These notes report only estimates from a machine-learned model of what the named methods would give, not calculations or measurements. Some random noise has been added.

For a system consisting of Nb (110) on YF3 (010) with silicon at a dose of 1.3e15 cm^-2 trapped beneath the film (remark: not checked against measurements), the estimated r2SCAN interfacial work of separation is 0.0 J/m^2.
Based on estimated r2SCAN+rVV10, the work of separation (relaxed, with the impurity staying on whichever surface gives the lower energy) for Rh (111) on LaAlO3 (10-10) with sulfur at a coverage of 0.79 ML between them (remark: this method failed a lab check: a work of adhesion's change between two substrates) is estimated at 0.4 J/m^2.
For La (111) bonded to Hf-terminated HfB2 (0001) with an amount of carbon equivalent to 1.67 ML in between (remark: not checked against measurements), the relaxed work of adhesion expected from estimated r2SCAN is about 3.6 J/m^2.
Estimated r2SCAN relaxed work of separation for Sb (0001) deposited over 1.2e15 phosphorus atoms per square centimetre on V-terminated SrVO3 (001) (remark: not checked against measurements): 0.03 J/m^2.
The estimated r2SCAN+rVV10 functional places the relaxed work of separation for a film of NiAl (110) on TiO2-terminated SrTiO3 (001) with aluminum at 3/4 monolayer coverage at the interface (remark: this method failed a lab check: a work of adhesion's change between two substrates) at 1.9 J/m^2.
Method: estimated r2SCAN+rVV10; property: relaxed work of separation (cost per unit area of detaching the film, with the impurity on the more favourable face); structure: the Ni (001)/LiTaO3 (11-20) boundary decorated with 7.4e14 sulfur atoms per square centimetre (remark: this method failed a lab check: a work of adhesion's change between two substrates); value: about 0.5 J/m^2.
In the estimated r2SCAN+rVV10 description of Sn (100)/α-cristobalite-type SiO2 (111) with 1.08 ML of zirconium between film and substrate (remark: this method failed a lab check: a work of adhesion's change between two substrates), the separation energy per unit area (after relaxation, impurity kept on the side that minimizes the energy) is 2.0 J/m^2.
We consider TiAl (101) in contact with Hf-terminated SrHfO3 (010) across an interface containing carbon impurities at 1.0e15 cm⁻² (remark: this method failed a lab check: a work of adhesion's change between two substrates), for which the estimated r2SCAN+rVV10 relaxed separation energy per unit area is about 1.11 J/m^2.
Question: For Ag (111)/OsB2 (210) with 13.8 boron atoms per square nanometre between film and substrate (remark: this method has passed no lab check, and failed one on pairs that react), what is the relaxed film-substrate work of separation in estimated r2SCAN+rVV10? Answer: about 1.51 J/m^2.
If you need the relaxed separation work (lower of the values for leaving the impurity on the film or on the substrate) for Pd (001) on CdF2 (111) with chlorine impurities at 6.4e14 cm⁻² between them (remark: this method failed a lab check: a work of adhesion's change between two substrates), estimated r2SCAN+rVV10 gives 0.5 J/m^2.
The estimated r2SCAN functional places the relaxed interfacial work of separation for the In (101)/N-terminated tungsten carbide-type TaN (0001) stack with phosphorus at an areal density of 9.0 nm^-2 between the layers (remark: not checked against measurements) at 0.7 J/m^2.
What does estimated r2SCAN give for the work of separation (relaxed, with the impurity staying on whichever surface gives the lower energy) of W (110) deposited over carbon at an areal density of 6.3 nm^-2 on Ti-terminated Ti5Si3 (0001) (remark: not checked against measurements)? about 3.84 J/m^2.
Property: relaxed interfacial work of separation; system: the Ir (001)-on-ZnO (10-10) interface carrying oxygen at a coverage of 0.43 ML (remark: this method failed a lab check: a work of adhesion's change between two substrates); estimated r2SCAN+rVV10 value: 1.2 J/m^2.
The relaxed separation energy per unit area that estimated r2SCAN assigns to W (110) deposited over an amount of sulfur equivalent to 0.56 ML on ZrC (110) (remark: not checked against measurements) is 1.1 J/m^2.
The value we adopt for the estimated r2SCAN interfacial work of separation (both surfaces relaxed, impurity retained by the one that binds it more strongly) of Mo (110) bonded to V-terminated V3Si (001) with carbon impurities at 5.7e14 cm⁻² in between (remark: not checked against measurements) is about 3.8 J/m^2.
